Neural-network predictions.

With an ML model of a learned potential, we obtain for SiO2-Ta2O5-La2O3 glass (molar ratio 61.1:29.9:9) a density of 4.96 g/cm³.